Estimated by a model fitted to DFT

surrogate HSE06 gives Mo on the Al site adjacent to Zr on the Al site (Mo_Al–Zr_Al) in α-aluminum(III) oxide (remark: shallow levels aren't counted) a (-2/-3) thermodynamic transition level above the valence band edge of 7.88 eV.
ML-HSE06 predicts that Ag on Ga's site next to interstitial Cr in zinc-blende GaAs (space group F-43m) (remark: shallow levels aren't counted) has a (+1/0) thermodynamic transition level above the valence band edge of 0.02 eV.
ML-predicted HSE06 predicts that Li on the Ga site adjacent to Na on the Ga site (Li_Ga–Na_Ga) in monoclinic gallium sesquioxide (remark: shallow levels aren't counted) has a (-3/-4) thermodynamic transition level above the valence band edge of 2.99 eV.
surrogate HSE06 gives Sn on the Hf site adjacent to Ta on the Hf site (Sn_Hf–Ta_Hf) in hafnium(IV) oxide (space group Pca21, no. 29) (remark: shallow levels aren't counted) a (-4/-5) thermodynamic transition level above the valence band edge of 5.55 eV.
ML-estimated HSE06 predicts that Ca on the In site adjacent to Si on the In site (Ca_In–Si_In) in bixbyite diindium trioxide (remark: shallow levels aren't counted) has a (+1/0) thermodynamic transition level above the valence band edge of 0.7 eV.
estimated HSE06 gives F on the C site adjacent to Cu at an interstitial site (F_C–Cu_i) in 4H-carborundum (space group P63mc, no. 186) (remark: shallow levels aren't counted) a (+1/0) thermodynamic transition level above the valence band edge of 2.08 eV.
ML-estimated HSE06 predicts that Be on Ga's site next to Fe on In's site in CuAu-I ordered InGaAs2 (space group P-4m2) (an ordered alloy) (remark: shallow levels aren't counted) has a (0/-1) thermodynamic transition level above the valence band edge of 0.14 eV.
ML-HSE06 predicts that Be on the Ce site adjacent to Mg on the Ce site (Be_Ce–Mg_Ce) in ceria (ceric oxide) (space group Fm-3m, no. 225) (remark: shallow levels aren't counted) has a (+1/0) thermodynamic transition level above the valence band edge of 0.75 eV.
ML-predicted HSE06 predicts that Nb on the Ga site adjacent to P on the N site (Nb_Ga–P_N) in gallium mononitride (remark: shallow levels aren't counted) has a (+1/0) thermodynamic transition level above the valence band edge of 2.59 eV.
surrogate HSE06 gives K at an interstitial site adjacent to Li at an interstitial site (K_i–Li_i) in diamond (carbon) (remark: shallow levels aren't counted) a (+2/+1) thermodynamic transition level above the valence band edge of 3.02 eV.
surrogate HSE06 gives C on the Hf site adjacent to C on the O site (C_Hf–C_O) in hafnium(IV) silicate (space group I41/amd, no. 141) (remark: shallow levels aren't counted) a (0/-2) thermodynamic transition level above the valence band edge of 3.88 eV.
ML-HSE06 gives Ge on Al's site next to Sn on Al's site in wurtzite AlN (space group P63mc) (remark: shallow levels aren't counted) a (0/-2) thermodynamic transition level above the valence band edge of 4.92 eV.
ML-predicted HSE06 predicts that C on O's site next to Sn on Mg's site in MgO (space group Fm-3m) (remark: shallow levels aren't counted) has a (+1/0) thermodynamic transition level above the valence band edge of 3.11 eV.
ML-estimated HSE06 gives N on the F site adjacent to Ta on the Ca site (N_F–Ta_Ca) in α-calcium difluoride (remark: shallow levels aren't counted) a (+1/0) thermodynamic transition level above the valence band edge of 5.77 eV.
ML-predicted HSE06 predicts that C on the N site adjacent to Sn on the Si site (C_N–Sn_Si) in β-trisilicon tetranitride (remark: shallow levels aren't counted) has a (0/-1) thermodynamic transition level above the valence band edge of 2.06 eV.
estimated HSE06 predicts that S on the O site adjacent to Sn on the Zn site (S_O–Sn_Zn) in zinc monoxide (remark: shallow levels aren't counted) has a (+1/0) thermodynamic transition level above the valence band edge of 2.46 eV.
ML-estimated HSE06 gives In on Hf's site next to S on O's site in HfZrO4 (space group Pc) (an ordered alloy) (remark: shallow levels aren't counted) a (+1/-1) thermodynamic transition level above the valence band edge of 2.26 eV.
ML-estimated HSE06 predicts that C on Zn's site next to Hf on Zn's site in zinc-blende ZnS (space group F-43m) (remark: shallow levels aren't counted) has a (+4/+2) thermodynamic transition level above the valence band edge of 0.69 eV.
ML-estimated HSE06 gives As on the Ge site adjacent to Lu on the Ge site (As_Ge–Lu_Ge) in rutile germanium(IV) oxide (space group P42/mnm, no. 136) (remark: shallow levels aren't counted) a (+1/0) thermodynamic transition level above the valence band edge of 0.32 eV.
estimated HSE06 predicts that Nb on Al's site next to Ta on Al's site in zinc-blende AlAs (space group F-43m) (remark: shallow levels aren't counted) has a (+2/+1) thermodynamic transition level above the valence band edge of 0.93 eV.
ML-estimated HSE06 gives Ag on La's site next to a vacancy of Al in rhombohedral LaAlO3 (space group R-3c) (remark: shallow levels aren't counted) a (+1/0) thermodynamic transition level above the valence band edge of 0.65 eV.
ML-predicted HSE06 gives Au on Ge's site next to Si on Ge's site in diamond-cubic Ge (space group Fd-3m) (remark: shallow levels aren't counted) a (-1/-2) thermodynamic transition level above the valence band edge of 0.69 eV.
ML-predicted HSE06 predicts that Mo on the Zn site adjacent to Cl at an interstitial site (Mo_Zn–Cl_i) in zinc telluride (remark: shallow levels aren't counted) has a (+2/+1) thermodynamic transition level above the valence band edge of 0.03 eV.
estimated HSE06 gives Al on Mo's site next to interstitial N in 2H-MoS2 (space group P63/mmc) (remark: shallow levels aren't counted) a (-1/-2) thermodynamic transition level above the valence band edge of 0.78 eV.
surrogate HSE06 gives Be on the Cd site adjacent to P on the Cd site (Be_Cd–P_Cd) in cadmium(II) telluride (remark: shallow levels aren't counted) a (+1/-1) thermodynamic transition level above the valence band edge of 1.31 eV.
surrogate HSE06 gives La on the Zr site adjacent to Cl at an interstitial site (La_Zr–Cl_i) in baddeleyite (zirconium(IV) oxide) (remark: shallow levels aren't counted) a (0/-1) thermodynamic transition level above the valence band edge of 2.56 eV.
estimated HSE06 gives Na on Y's site next to Y on O's site in cubic Y2O3 (space group Ia-3) (remark: shallow levels aren't counted) a (+4/+3) thermodynamic transition level above the valence band edge of 0.34 eV.
estimated HSE06 predicts that Ge on B's site next to N on B's site in h-BN (space group P63/mmc) (remark: shallow levels aren't counted) has a (+1/0) thermodynamic transition level above the valence band edge of 3 eV.
surrogate HSE06 gives F on the O site adjacent to La on the Sn site (F_O–La_Sn) in tetragonal rutile tin(IV) oxide (remark: shallow levels aren't counted) a (+1/0) thermodynamic transition level above the valence band edge of 0.47 eV.
ML-estimated HSE06 gives Ba on the W site adjacent to Mo on the W site (Ba_W–Mo_W) in 2H-tungsten(IV) selenide (remark: shallow levels aren't counted) a (+1/0) thermodynamic transition level above the valence band edge of 0.15 eV.
ML-estimated HSE06 gives Mo on Si's site next to N on O's site in Si2N2O (space group Cmc21) (remark: shallow levels aren't counted) a (0/-1) thermodynamic transition level above the valence band edge of 3.79 eV.
ML-HSE06 gives Cl on the O site adjacent to N at an interstitial site (Cl_O–N_i) in bixbyite scandium sesquioxide (remark: shallow levels aren't counted) a (0/-1) thermodynamic transition level above the valence band edge of 3.86 eV.